Estimates for ideal, clean interfaces

Task: estimate the ML-estimated r2SCAN+rVV10 result for Zn₂SnO₄(011) [spinel (111)] deposited on cubic ZrO₂(111).
Answer: work of separation per unit area 2.6 J/m^2